Calculated results with some random noise added

{"formula": "HfO2", "sg": "Pca2_1, No. 29", "case": "Sr–Mg complex (Sr_Hf–Mg_Hf)", "xc": "approximate HSE06 hybrid DFT", "binding energy (positive if they attract) (Mg_Hf(-2) + Sr_Hf(-2) → Mg_Hf–Sr_Hf(-4)) [eV]": -0.55}